Machine-learning estimates, not calculations

Q: What does ML-predicted r2SCAN give for the La interstitial with charge +3 in Cu2O in Pn-3m (cuprite)?
A: The activation energy for migration is 0.9 eV.

Q: What does surrogate r2SCAN give for Pd_int(0) in HfO2 in P21/c (monoclinic)?
A: The migration barrier is 2.32 eV.

Task: estimate the estimated r2SCAN result for sulfur migration by the vacancy mechanism in Y2O3 in Ia-3 (bixbyite, on O's site, paired with a vacancy of O, charge 0).
Answer: rate-limiting migration barrier 2.79 eV

Task: estimate the ML-predicted r2SCAN result for vacancy-mediated Ga diffusion in Nb in Im-3m (bcc, on Nb's site, paired with a vacancy of Nb).
Answer: energy barrier for diffusion (excluding formation) 0.99 eV

Q: What does ML-predicted r2SCAN give for S migration by the vacancy mechanism in ZrN in Fm-3m (rock-salt, on Zr's site, paired with a vacancy of Zr)?
A: The hopping barrier for long-range diffusion is 3.34 eV.

Task: estimate the surrogate r2SCAN result for diffusing W interstitials [+1] in bixbyite In2O3.
Answer: migration barrier 1.62 eV

Task: estimate the surrogate r2SCAN result for Ge migration by the interstitial mechanism in ZrSiO4 in I41/amd (zircon-type, charge +4).
Answer: kinetic barrier to long-range diffusion 1.04 eV

Task: estimate the ML-r2SCAN result for phosphorus hopping via vacancies in BeO in P63mc (wurtzite, on O's site, paired with a vacancy of O, charge -1).
Answer: migration barrier 4.96 eV

Task: estimate the ML-r2SCAN result for migration of interstitial sulfur in GeO2 in P3121 (α-quartz, charge -2).
Answer: migration barrier 0.46 eV

Q: What does ML-estimated r2SCAN give for S atom at an interstitial site in charge state -2 in CdTe in F-43m (zinc-blende)?
A: The activation energy for migration is 1.07 eV.

Task: estimate the surrogate r2SCAN result for Te hopping via vacancies in Sc2O3 in Ia-3 (bixbyite, on O's site, paired with a vacancy of O, charge 0).
Answer: energy barrier for diffusion (excluding formation) 3.27 eV

Task: estimate the ML-r2SCAN result for Cd substituting C and migrating via a C vacancy in charge state 0 in 4H-SiC.
Answer: kinetic barrier to long-range diffusion 4.89 eV

Task: estimate the ML-predicted HSE06 result for vanadium migration by the interstitial mechanism in SnO in P4/nmm (tetragonal, charge +1).
Answer: migration barrier 1.02 eV

Q: What does estimated r2SCAN give for interstitial N, q = +1 in HfSiO4 in I41/amd (zircon-type)?
A: The migration barrier is 1.94 eV.

Q: What does ML-predicted HSE06 give for Fe_int(0) in HfZrO4 (ordered ferroelectric)?
A: The kinetic barrier to long-range diffusion is 1.45 eV.

Q: What does ML-predicted r2SCAN give for diffusing Co interstitials in the +3 charge state in AlAs in F-43m (zinc-blende)?
A: The migration enthalpy is 1.27 eV.

Task: estimate the estimated r2SCAN result for Ti-site Na with an adjacent Ti vacancy in rock-salt TiN.
Answer: kinetic barrier to long-range diffusion 3.59 eV

Q: What does ML-estimated HSE06 give for diffusing Mn interstitials [+3] in zinc-blende ZnSe?
A: The migration enthalpy is 0.86 eV.

Q: What does ML-estimated r2SCAN give for vacancy-assisted Mn on Ga sites (with V_Ga), q = -1 in GaP (zinc-blende)?
A: The migration barrier is 2.21 eV.

Q: What does surrogate r2SCAN give for vacancy-mediated Cd_Ga (V_Ga partner) carrying total charge -3 in Ga2O3 (β-phase)?
A: The hopping barrier for long-range diffusion is 2.02 eV.

Q: What does surrogate r2SCAN give for Ta on interstitial sites in charge state +1 in Ge in Fd-3m (diamond-cubic)?
A: The migration enthalpy is 1.57 eV.

Task: estimate the surrogate r2SCAN result for Lu hopping via vacancies in Ni in Fm-3m (fcc, on Ni's site, paired with a vacancy of Ni).
Answer: kinetic barrier to long-range diffusion 1.54 eV

Task: estimate the ML-estimated r2SCAN result for migration of interstitial Zn in Al2O3 in R-3c (corundum, charge 0).
Answer: kinetic barrier to long-range diffusion 1.42 eV

Task: estimate the ML-predicted HSE06 result for the +2 state of Se substituting N and migrating via a N vacancy in BN in F-43m (zinc-blende).
Answer: activation energy for migration 7.62 eV